Surrogate-model predictions

Crystal & Method & Remark & Work of separation per unit area [J m-2] \\
\hline
Fm-3m HfO2(111) on P63/mmc LaSeF(0001) & ML-estimated r2SCAN+rVV10 & - & 1.29 \\
I-4 Zr3Te(110) on Pnma Ni3B(010) & ML-estimated r2SCAN+rVV10 & - & 5.26 \\
Fm-3m Co2MnSi(110) on Pm-3m MgAg(100) & ML-estimated r2SCAN+rVV10 & - & 2.5 \\
film of MAX-phase Ti2GaN(0001) on hexagonal Ba4Ta2O9(0001) & ML-estimated r2SCAN+rVV10 & this method failed a lab check: work of separation & 0.49 \\
Fm-3m Au(110) on P-3m1 TiSe2(0001) & ML-estimated r2SCAN+rVV10 & - & 0.94 \\
film of trigonal PtSe2(0001) on cubic KCl(100) & ML-estimated r2SCAN+rVV10 & this method failed a lab check: work of separation & 0.26 \\
film of rock-salt ThP(100) on tetragonal Hf2Si(101) & ML-estimated r2SCAN+rVV10 & - & 2.36 \\
film of rhombohedral RbDyO2(0001) on zinc-blende ZnTe(110) & ML-estimated r2SCAN+rVV10 & - & 0.23 \\